Dilute-limit Al incorporation in Cr in Fm-3m was studied in ML-r2SCAN meta-GGA, where its heat of solution from its element equals -0.43 eV.
Mo2N on diamond(111) was studied in ML-r2SCAN meta-GGA, where its interface energy equals 3.25 J/m².